Properties predicted by machine learning for possibly hypothetical materials (not simulated directly):

[ML-r²SCAN] Ca3Al2P4 (space group Pnnm): effective mass of electrons = 0.42 m₀
[ML-r2SCAN+U] ordered Na0.5Li1.5ScTa2Mo3O12 (space group P2): effective mass of electrons = 5.7 m₀
[ML-r2SCAN+U+rVV10] V2SrO5 (space group P212121): effective mass of electrons = 9.2 m₀
[ML-r2SCAN+U+rVV10] CoV(NH3)4(C2O4)2·4H2O (space group I222): effective mass of electrons = 25.9 m₀
[ML-r²SCAN] Ga7Si8AsO28 (space group P1): effective mass of electrons = 1.59 m₀
[ML-r2SCAN+rVV10] LaTlSi2SbSe5 (space group P21): effective mass of electrons = 0.82 m₀
[ML-r²SCAN] Hg4SrF10 (space group I4/m): effective mass of electrons = 0.43 m₀
[ML-r²SCAN] AlSrNa2Cl7 (space group Imma): effective mass of electrons = 0.50 m₀
[ML-r2SCAN+rVV10] ordered SrCaMgSb0.5As0.5P (space group R-3): effective mass of electrons = 0.49 m₀
[ML-r2SCAN+rVV10] Dy4MgP6Se3S7 (space group Pccn): effective mass of electrons = 0.74 m₀
[ML-r2SCAN+rVV10] Ca4PCl5 (space group C2/m): effective mass of electrons = 0.61 m₀
[ML-r2SCAN+rVV10] AuRb2Cl5 (space group I4mm): effective mass of electrons = 2.17 m₀